Se0.52Si0.35In0.13 glass was studied in ML-r²SCAN (remark: a learned potential made the glass), where its ε_s equals 11.2. amorphous La49Ta29Al22 oxide was studied in ML-r2SCAN+rVV10 (remark: a learned potential made the glass), where its mass density (ρ) equals 6.43 g/cm3. C at the O position in WCa3O6 in R-3, rhombohedral (in the growth that favours it most) was studied in ML-r2SCAN with HSE06 band edges (remark: further charges may be stable), where its defect formation energy with E_F halfway between the VBM and CBM equals 3.45 eV. Within ML-r2SCAN+rVV10, Y7H27C7Br22N12 in P-1, triclinic is found to have an electron effective mass m* of 9.8 m0. PbSr3Se2S2 in P4/mmm, tetragonal was studied in ML-r²SCAN, where its average linear thermal expansion coefficient at 300 K equals 15.4 ×10⁻⁶ K⁻¹. Within ML-r2SCAN+rVV10, a SnCdTe2(11-20) slab in R3m, rhombohedral is found to have a specific surface energy of 0.35 J/m^2. The Na_S + S_Na antisite pair in Np2Pm2Na2S7 in Pnc2, orthorhombic (charge: 0) was studied in ML-r²SCAN, where its antisite pair formation energy (nearby sites) equals 4.22 eV. Au2PdTi in I4/mmm, tetragonal was studied in ML-r²SCAN, where its heat of formation equals -0.44 eV per atom. ordered Hf0.75Ti0.25C in P2_1/m, monoclinic was studied in ML-r²SCAN, where its heat of formation equals -0.99 eV per atom. Within ML-r2SCAN+rVV10 with HSE06 band edges, Rb at the Ba position in PdBaS2 in Cmcm, orthorhombic (in the growth that favours it most) (remark: further charges may be stable) is found to have a defect formation energy with E_F halfway between the VBM and CBM of 0.46 eV. PuTe2Se6 in C2/m, monoclinic was studied in ML-r2SCAN+rVV10, where its bulk modulus equals 26.1 GPa. the La3Bi/a-ZrO2 interface was studied in ML-r²SCAN (remark: a learned potential made the glass), where its W_sep (unrelaxed) equals 3.44 J/m^2. Lu2CaK7B15O30 in R32, rhombohedral was studied in ML-r²SCAN, where its m_h equals 4.2 m0. Al0.51Sn0.49Ox glass was studied in ML-r2SCAN+rVV10 (remark: a learned potential made the glass), where its formation energy per atom (E_form) equals -2.41 eV per atom. Zr0.76Y0.17Ta0.07Ox glass was studied in ML-r2SCAN+rVV10 (remark: a learned potential made the glass), where its mass density (ρ) equals 5.71 g/cm3. VRbO2N5 in Cc, monoclinic was studied in ML-r²SCAN (remark: without LO-TO splitting), where its highest optical phonon frequency at Γ equals 1788 1/cm. TcRbO4 in I4_1/a, tetragonal was studied in ML-r²SCAN, where its shear modulus μ equals 9.9 GPa. V2Zn3O8 in Cmce, orthorhombic was studied in ML-r²SCAN, where its isotopically pure average lattice thermal conductivity at 300 K (r2SCAN, BTE) equals 3.3 W/m-K. The Al_In + In_Al antisite pair in ordered In0.5Al0.5P in P-4m2, tetragonal (charge: 0) was studied in ML-r²SCAN, where its antisite pair formation energy (nearby sites) equals -0.08 eV. Within ML-r2SCAN+rVV10 with HSE06 band edges, the Ga(010)–fluorite-type PbF2(111) interface is found to have a Schottky barrier Φ_n of 2.12 eV. MgGeAs2(110) deposited on InGaO3(11-20) was studied in ML-r2SCAN+rVV10 with HSE06 band edges, where its VBO (MgGeAs2 − InGaO3) equals 2.84 eV. an AsO2I(100) slab in Pnma, orthorhombic was studied in ML-r2SCAN+rVV10, where its IP equals 6.58 eV. Within ML-r²SCAN, K6Zr3Si6CO23 in P21/c is found to have an electron effective mass m* of 12.7 m0. Within ML-HSE06, Ni3SiO4F2 in Cmc21 is found to have a heat of formation of -2.12 eV per atom.